Estimates, from a fitted model

For each compound: ML-estimated Debye temperature [K]; ML-estimated bulk modulus [GPa]; ML-estimated modulus of rigidity [GPa]; ML-estimated average atomic volume [Å³]; ML-estimated coefficient of thermal conductivity [W/(m K)]
Ta0.08Tm0.92: 180 48.1 27 29.5 6.2
Pt4CdLu: 234 186 69 17.20 15
In4CdSb4S: 193 48.2 20 32.1 2.6
BaGe3LiNdO9: 388 87 40 14.22 1.7
FeN2: 758 233 160 8.07 47
Ti5Sn2Al0.9Ge0.1: 382 114 59 18.02 4.5
Re3La2P5: 343 144 75 18.18 7.1
MoCu1.5O0.5: 370 212 80 12.39 20